fcc elemental lithium, dilute Cu dopant by ML-DFT (r2SCAN) -> heat of solution from its element 0.13 eV
rhombohedral AuRh4Si2Y (space group R-3c) by ML-DFT (r2SCAN) -> bulk modulus 181 GPa
glassy GeTeSe (atomic ratio Ge:Te:Se = 9:53:38) by ML-r2SCAN with HSE06's shift (remark: a learned potential made the glass; this method failed a lab check) -> estimated Tauc gap 0.77 eV
Au6Sr2Ag (space group P-6m2) by ML-DFT (r2SCAN) -> estimated band gap 0.00 eV